Crystal, Method, Density (d) [g cm⁻³]
amorphous As54Sr30La16 oxynitride with 21% N, an ML model of a learned potential, 4.62
amorphous Si7Ge5Se88, an ML model of a learned potential, 3.84